| compound | functional | remark | result |
|---|---|---|---|
| In0.1875Al0.8125Sb/CdSe heterojunction on a (001) GaSb substrate | ML-HSE06+SOC | this method failed a lab check | CBM of CdSe relative to In0.1875Al0.8125Sb -1.23 eV |
| ZnSe/Al0.6875Ga0.3125As0.6875Sb0.3125 heterojunction on a (001) GaAs substrate | ML-HSE06+SOC | this method failed a lab check | CBM of Al0.6875Ga0.3125As0.6875Sb0.3125 relative to ZnSe 0.21 eV |
| MgSe0.125Te0.875/Cd0.5625Mg0.4375Te heterojunction on a (110) CdTe substrate | ML-HSE06+SOC | this method failed a lab check | CBM of Cd0.5625Mg0.4375Te relative to MgSe0.125Te0.875 -0.38 eV |
| Ge/Hg0.375Zn0.625Se heterojunction on a (001) GaAs substrate | ML-HSE06+SOC | this method failed a lab check | CBM of Hg0.375Zn0.625Se relative to Ge -0.55 eV |
| Hg0.4375Zn0.4375Cd0.125Te/CdTe heterojunction on a (110) CdTe substrate | ML-HSE06+SOC | this method failed a lab check | CBM of CdTe relative to Hg0.4375Zn0.4375Cd0.125Te 0.52 eV |
| Si0.6875Ge0.3125/Si0.65625Ge0.34375 heterojunction on a (110) Si0.75Ge0.25 substrate | ML-HSE06+SOC | this method failed a lab check | CBM of Si0.65625Ge0.34375 relative to Si0.6875Ge0.3125 0.02 eV |
| Zn0.5Cd0.5Se/In0.9375Ga0.0625As0.3125P0.6875 heterojunction on a (110) InP substrate | ML-HSE06+SOC | this method failed a lab check | CBM of In0.9375Ga0.0625As0.3125P0.6875 relative to Zn0.5Cd0.5Se -0.06 eV |
| In0.6875Ga0.3125P/In0.5625Ga0.4375P on GaAs(001) | ML-HSE06+SOC | this method failed a lab check | CBM of In0.5625Ga0.4375P relative to In0.6875Ga0.3125P 0.13 eV |
| Ge0.875Sn0.125/Si0.71875Ge0.21875Sn0.0625 heterojunction on a (110) Si substrate | ML-HSE06+SOC | this method failed a lab check | CBM of Si0.71875Ge0.21875Sn0.0625 relative to Ge0.875Sn0.125 0.05 eV |
| Hg0.0625Zn0.9375Se0.5Te0.5/In0.375Ga0.625As heterojunction on a (001) GaAs substrate | ML-HSE06+SOC | this method failed a lab check | CBM of In0.375Ga0.625As relative to Hg0.0625Zn0.9375Se0.5Te0.5 -0.69 eV |
| In0.3125Ga0.6875As/Al0.375Ga0.625P heterojunction on a (001) InP substrate | ML-HSE06+SOC | this method failed a lab check | CBM of Al0.375Ga0.625P relative to In0.3125Ga0.6875As 0.36 eV |
| In0.5Ga0.5As/MgSe0.875Te0.125 heterojunction on a (001) GaSb substrate | ML-HSE06+SOC | this method failed a lab check | CBM of MgSe0.875Te0.125 relative to In0.5Ga0.5As 1.26 eV |
| GaAs0.0625P0.9375/Ge0.90625Sn0.09375 heterojunction on a (001) In0.125Ga0.875P substrate | ML-HSE06+SOC | this method failed a lab check | CBM of Ge0.90625Sn0.09375 relative to GaAs0.0625P0.9375 -0.35 eV |
| Al0.875Ga0.125Sb/In0.375Al0.625As0.5Sb0.5 heterojunction on a (110) GaSb substrate | ML-HSE06+SOC | this method failed a lab check | CBM of In0.375Al0.625As0.5Sb0.5 relative to Al0.875Ga0.125Sb -0.43 eV |
| InAs0.0625P0.9375/In0.5Al0.5P on Si0.25Ge0.75(001) | ML-HSE06+SOC | this method failed a lab check | CBM of In0.5Al0.5P relative to InAs0.0625P0.9375 0.31 eV |
| In0.6875Al0.3125P/Al0.6875Ga0.3125As heterojunction on a (001) GaAs substrate | ML-HSE06+SOC | this method failed a lab check | CBM of Al0.6875Ga0.3125As relative to In0.6875Al0.3125P 0.02 eV |
| InAs/In0.8125Al0.1875P on InP(110) | ML-HSE06+SOC | this method failed a lab check | CBM of In0.8125Al0.1875P relative to InAs 0.57 eV |
| In0.1875Ga0.8125Sb/Hg0.3125Mg0.6875Se heterojunction on a (110) GaSb substrate | ML-HSE06+SOC | this method failed a lab check | CBM of Hg0.3125Mg0.6875Se relative to In0.1875Ga0.8125Sb -0.41 eV |
| AlAs/In0.5625Al0.125Ga0.3125As on GaAs(001) | ML-HSE06+SOC | this method failed a lab check | CBM of In0.5625Al0.125Ga0.3125As relative to AlAs -0.42 eV |
| In0.1875Al0.0625Ga0.75As/Zn0.0625Cd0.9375S0.625Se0.375 heterojunction on a (001) AlAs0.8125P0.1875 substrate | ML-HSE06+SOC | this method failed a lab check | CBM of Zn0.0625Cd0.9375S0.625Se0.375 relative to In0.1875Al0.0625Ga0.75As -0.47 eV |
| Al0.625Ga0.375As/Si0.6875Ge0.3125 heterojunction on a (001) Ge substrate | ML-HSE06+SOC | this method failed a lab check | CBM of Si0.6875Ge0.3125 relative to Al0.625Ga0.375As -0.64 eV |
| Hg0.3125Cd0.6875S0.125Te0.875/Zn0.375Cd0.625Te heterojunction on a (001) CdTe substrate | ML-HSE06+SOC | this method failed a lab check | CBM of Zn0.375Cd0.625Te relative to Hg0.3125Cd0.6875S0.125Te0.875 0.65 eV |
| CdTe/Zn0.5Cd0.5Se heterojunction on a (001) GaAs substrate | ML-HSE06+SOC | this method failed a lab check | CBM of Zn0.5Cd0.5Se relative to CdTe -0.11 eV |
| Al0.625Ga0.375As0.375Sb0.625/GaP0.375Sb0.625 heterojunction on a (001) AlP0.0625Sb0.9375 substrate | ML-HSE06+SOC | this method failed a lab check | CBM of GaP0.375Sb0.625 relative to Al0.625Ga0.375As0.375Sb0.625 -0.45 eV |
| MgS/Al0.75Ga0.25As on GaAs(001) | ML-HSE06+SOC | this method failed a lab check | CBM of Al0.75Ga0.25As relative to MgS -0.12 eV |
| Hg0.0625Zn0.625Cd0.3125S/AlAs0.5Sb0.5 heterojunction on a (001) InP substrate | ML-HSE06+SOC | this method failed a lab check | CBM of AlAs0.5Sb0.5 relative to Hg0.0625Zn0.625Cd0.3125S 0.74 eV |
| In0.125Al0.6875Ga0.1875N/In0.125Al0.875N heterojunction on a (0001) Mg0.3125Zn0.6875O substrate | ML-HSE06+SOC | this method failed a lab check | CBM of In0.125Al0.875N relative to In0.125Al0.6875Ga0.1875N 0.24 eV |
| Si0.5Ge0.4375Sn0.0625/Si0.96875Ge0.03125 heterojunction on a (110) Si0.75Ge0.25 substrate | ML-HSE06+SOC | this method failed a lab check | CBM of Si0.96875Ge0.03125 relative to Si0.5Ge0.4375Sn0.0625 -0.10 eV |
| In0.3125Al0.6875As0.75Sb0.25/Hg0.0625Zn0.9375S0.125Te0.875 on InP(001) | ML-HSE06+SOC | this method failed a lab check | CBM of Hg0.0625Zn0.9375S0.125Te0.875 relative to In0.3125Al0.6875As0.75Sb0.25 0.24 eV |
| In0.625Ga0.375As0.6875P0.3125/InAs0.5P0.5 heterojunction on a (001) GaAs substrate | ML-HSE06+SOC | this method failed a lab check | CBM of InAs0.5P0.5 relative to In0.625Ga0.375As0.6875P0.3125 -0.06 eV |
| GaAs0.3125Sb0.6875/In0.6875Al0.3125As heterojunction on a (001) InP substrate | ML-HSE06+SOC | this method failed a lab check | CBM of In0.6875Al0.3125As relative to GaAs0.3125Sb0.6875 -0.32 eV |
| AlAs0.625P0.375/Ge0.96875Sn0.03125 on Si(001) | ML-HSE06+SOC | this method failed a lab check | CBM of Ge0.96875Sn0.03125 relative to AlAs0.625P0.375 0.33 eV |